Values estimated by a neural network for known or invented materials

When Ba2PaN3 (C2/m) is calculated with ML-r²SCAN + SOC, the r2SCAN-calculated gap including spin-orbit effects is 0.70 eV.
When Li5AlH8 (No. 65) is calculated with ML-r²SCAN + SOC, the r2SCAN-calculated gap including spin-orbit effects is 3.85 eV.
When CsAg2F3 (No. 36) is calculated with ML-r²SCAN + SOC, the r2SCAN-calculated gap including spin-orbit effects is 1.40 eV.
When HfSiN2Br2 (No. 25) is calculated with ML-r²SCAN + SOC, the r2SCAN-calculated gap including spin-orbit effects is 2.31 eV.
When SrUP2S8 (No. 135) is calculated with ML-r²SCAN + SOC, the r2SCAN-calculated gap including spin-orbit effects is 0.79 eV.
When BaYAgTe2S (No. 4) is calculated with ML-r²SCAN + SOC, the r2SCAN-calculated gap including spin-orbit effects is 1.00 eV.
We ran ML-r²SCAN + SOC on C18H16ClGeO (P21) and found that its r2SCAN-calculated gap including spin-orbit effects is 2.79 eV.
When FrHS2O6F2 (No. 15) is calculated with ML-r²SCAN + SOC, the r2SCAN-calculated gap including spin-orbit effects is 6.41 eV.
We ran ML-r²SCAN + SOC on ordered BiTeI0.5Cl0.5 (No. 156) and found that its r2SCAN-calculated gap including spin-orbit effects is 0.40 eV.
When SrCuTeF (No. 57) is calculated with ML-r²SCAN + SOC, the r2SCAN-calculated gap including spin-orbit effects is 1.70 eV.
We ran ML-r²SCAN + SOC on Rb2NiSi2 (Cmcm) and found that its r2SCAN-calculated gap including spin-orbit effects is 0.64 eV.
We ran ML-r²SCAN + SOC on Lu7InO12 (I212121) and found that its r2SCAN-calculated gap including spin-orbit effects is 3.53 eV.
We ran ML-r²SCAN + SOC on K3Mg4Sn2P9O32 (P-43n) and found that its r2SCAN-calculated gap including spin-orbit effects is 4.75 eV.
We ran ML-r²SCAN + SOC on K3AuTe (No. 113) and found that its r2SCAN-calculated gap including spin-orbit effects is 1.80 eV.
When Hg3OBr4 (No. 198) is calculated with ML-r²SCAN + SOC, the r2SCAN-calculated gap including spin-orbit effects is 1.58 eV.
When Li6O2S (No. 12) is calculated with ML-r²SCAN + SOC, the r2SCAN-calculated gap including spin-orbit effects is 4.54 eV.
When KLaP2S7 (No. 63) is calculated with ML-r²SCAN + SOC, the r2SCAN-calculated gap including spin-orbit effects is 2.55 eV.
We ran ML-r²SCAN + SOC on B10H16N2S4 (P-1) and found that its r2SCAN-calculated gap including spin-orbit effects is 3.79 eV.
We ran ML-r²SCAN + SOC on LuAlF6 (No. 148) and found that its r2SCAN-calculated gap including spin-orbit effects is 8.14 eV.
When BaSn(SeO4)2 (No. 146) is calculated with ML-r²SCAN + SOC, the r2SCAN-calculated gap including spin-orbit effects is 3.59 eV.
When K3AsS3 (No. 12) is calculated with ML-r²SCAN + SOC, the r2SCAN-calculated gap including spin-orbit effects is 2.71 eV.
When Cs2AgRhBr6 (No. 12) is calculated with ML-r²SCAN + SOC, the r2SCAN-calculated gap including spin-orbit effects is 1.02 eV.
We ran ML-r²SCAN + SOC on Mg2YTaN4 (No. 10) and found that its r2SCAN-calculated gap including spin-orbit effects is 0.76 eV.
When ordered Cs0.5K0.25Na0.25HO (No. 140) is calculated with ML-r²SCAN + SOC, the r2SCAN-calculated gap including spin-orbit effects is 4.46 eV.